Learned estimates of DFT results for real and hypothetical materials (not first-principles results):

[ML-r2SCAN+rVV10] Rb5YSi2Te7S in I-4m2: mean electron mass = 0.56 electron masses